Machine-learning estimates, not calculations

surrogate r2SCAN+rVV10 run on SrCl2 (111)/SiO2 (101) (I-42d) finished: work of separation = 1.47 J m-2
surrogate r2SCAN+rVV10 run on AlNbO4 (110)/PbS (110) finished: work of separation = 0.66 J m-2